Approximate values: calculated results with some random noise added.

Result for substitutional gallium on the hafnium site complexed with substitutional tungsten on the hafnium site in monoclinic HfZrO4 (Pc, monoclinic, compositionally ordered alloy) (remark: some electrons of Ga_Hf–W_Hf(-7) may be the host's own; Ga_Hf–W_Hf(-7) may not be converged; the host may rearrange around Ga_Hf–W_Hf(-7); a level of Ga_Hf–W_Hf may be missing), approximate HSE06 level, metastable transition level ε(-6/-7) measured from the VBM: 5.24 eV.
If approximate HSE06 is used for substitutional indium on the tin site complexed with substitutional sodium on the tin site in alpha-SnO (P4/nmm, tetragonal), the resulting metastable transition level ε(-1/-2) measured from the VBM is 0.2 eV.
Applied to C on O's site in monoclinic ZrO2 (P21/c), approximate HSE06 gives the metastable transition level ε(+2/+1) measured from the VBM as 3.03 eV.
The table lists the approximate r2SCAN metastable transition level ε(+1/0) measured from the VBM for substitutional titanium on the hafnium site complexed with an oxygen vacancy in orthorhombic HfO2 (Pca21, orthorhombic) as 3.53 eV.
Method: approximate HSE06; property: metastable transition level ε(+1/0) measured from the VBM; structure: F on O's site next to Si on Y's site in cubic Y2O3 (Ia-3); value: about 3.7 eV.
The approximate HSE06 data give the metastable transition level ε(-2/-3) measured from the VBM for substitutional tantalum on the zirconium site complexed with a zirconium vacancy in monoclinic ZrO2 as 1.2 eV.
The value we adopt for the approximate HSE06 metastable transition level ε(+3/+2) measured from the VBM of substitutional scandium on the silicon site complexed with a carbon self-interstitial in 4H-SiC (remark: Sc_Si–C_i(+3) can rearrange into a lower defect; Sc_Si–C_i(+3) may not be converged) is -0.12 eV.
When substitutional carbon on the oxygen site complexed with substitutional yttrium on the zirconium site in monoclinic ZrO2 (P21/c, monoclinic) is treated with approximate HSE06, the metastable transition level ε(-2/-3) measured from the VBM is about 3.0 eV.
The metastable transition level ε(0/-1) measured from the VBM that approximate HSE06 assigns to magnesium at a substitutional site complexed with sulfur at a substitutional site in diamond (C) is 5.17 eV.
For reference, the approximate r2SCAN metastable transition level ε(+1/0) measured from the VBM for substitutional carbon on the oxygen site complexed with substitutional zinc on the gallium site in β-Ga2O3 (C2/m, monoclinic) is 1.43 eV.
Approximate HSE06 puts the metastable transition level ε(+3/+2) measured from the VBM for C on O's site next to Mg on Hf's site in monoclinic HfO2 (P21/c) at 1.0 eV.
